Estimated by a model fitted to DFT

monoclinic HfO2, V_Hf-N_i pair
functional: ML-HSE06
remark: shallow levels aren't counted
-2/-3 thermodynamic level (from VBM): 3.33 eV

zinc-blende SiC, Be_Si substitution next to S replacing a C atom
functional: ML-estimated HSE06
pair binding energy (Be_Si(-1) + S_C(+2) → Be_Si–S_C(+1)): 2.07 eV